Rough figures, taken from calculations and perturbed at random.

Approximate r2SCAN (VASP, relaxed) | Sb_Ge at the a-Ti0.50(Si,Ge)0.50/Si0.5Ge0.5 contact (plane 3, site 4, 2 Ge + 2 Si neighbours, sample 3) | Φ_Bn shift | about -0.43 eV
The approximate r²SCAN data give the (-/2-) level relative to the valence band maximum for a nearest-neighbor C_Al–Si_Al pair in α-Al2O3 (R-3c) (remark: C_Al–Si_Al(-2) has rearranged away from the named sites; the host may rearrange around C_Al–Si_Al(-2)) as about 5.45 eV.
What does approximate r2SCAN+rVV10 give for the W_sep of a MgGeO3(010) (C2/c)/InVO4(001) (Cmcm) stack? 2.29 J m⁻².
According to approximate HSE06, the association energy (neutral pair from neutral constituents, isolated defects minus complex) for Si on B's site next to a vacancy of B in BN (F-43m) equals 5.39 eV.
For reference, the approximate PBE0 association energy (Ca_Hf⁰ + W_Hf²⁺ ⇌ (Ca_Hf-W_Hf)²⁺, isolated defects minus complex) for a nearest-neighbor Ca_Hf–W_Hf pair in monoclinic HfO2 (P21/c) (remark: the host may rearrange around Ca_Hf–W_Hf(+2); the host may rearrange around Ca_Hf(0)) is about 0.10 eV.
The short answer is that the approximate HSE06 with spin–orbit coupling ΔE_seg (bulk reference) for S for Si in plane 4 (site 1, with 2 Ge and 2 Si as neighbours) at a contact of amorphous Ti0.50(Si,Ge)0.50 on Si0.5Ge0.5, wide sample 5 is about -1.08 eV.
Approximate r2SCAN+rVV10 with HSE06 band edges | the SrY2O4(001) (Pnma)/InSe(0001) (R3m) interface | conduction band lineup (film measured from the substrate) | 3.12 eV
Note that the approximate r²SCAN association energy (C_N⁻ + Si_Al⁺ ⇌ (C_N-Si_Al)⁰, isolated defects minus complex) for a nearest-neighbor C_N–Si_Al pair in wurtzite AlN (P63mc) is about 1.0 eV.
Estimated activation energy for diffusion for niobium-vacancy-assisted migration of niobium-site tantalum in Nb (Im-3m, bcc) (approximate r²SCAN): 3.5 eV.
Note that the approximate HSE06 change in the band discontinuities (GaAs minus germanium) for substitutional Sn on the Ge site at the GaAs/Ge(001) interface (1.55×10¹⁴ per cm²) is -0.01 eV.
Modelling N migration by the interstitial mechanism in La2O3 (P-3m1, hexagonal, charge +3) with approximate r²SCAN, one finds that the upper-bound migration barrier for 3D percolation is 2.06 eV.
If approximate r²SCAN is used for migration of the ruthenium interstitial in ZnSe (F-43m, zinc-blende, 2+ charge state) (remark: The program warned of excitonic_instability at the lowest form or on the highest hop, so an electronic state may not be the lowest; At the highest saddle the closed shell isn't the lowest electronic state; If the spin changes on the way, to 2 unpaired electrons, the barrier in r2SCAN in the smaller cell could be as low as 1.50 eV; If the spin changes on the way, to 4 unpaired electrons, the barrier in r2SCAN could be as low as 1.34 eV), the resulting E_m (3D) is about 1.9 eV.
Entry for the P(010) (Cmce)/MoO3(100) (Pnma) interface: approximate r2SCAN+rVV10 with HSE06 band edges conduction band lineup (film measured from the substrate) = about 0.12 eV.
The association energy (neutral pair from neutral constituents, isolated defects minus complex) that approximate HSE06 assigns to Al on Ti's site next to F on O's site in rutile TiO2 (P42/mnm) (remark: sensitive to the host's soft mode) is 2.68 eV.
With the approximate HSE06 functional, the association energy (neutral pair from neutral constituents, isolated defects minus complex) for a nearest-neighbor v_C–H_i pair in diamond (C) works out to about 6.05 eV.
The approximate HSE06 number for the association energy (E_F at the VBM, isolated defects minus complex) of C on Ga's site next to In on Ga's site in wurtzite GaN (P63mc) is 0.5 eV.
With approximate r²SCAN, the segregation energy from bulk In0.5Ga0.5P for the fluorine interstitial at the interface between In0.5Al0.5P and the In0.5Ga0.5P(001) substrate (1.55×10¹⁴ per cm²) is -0.59 eV.
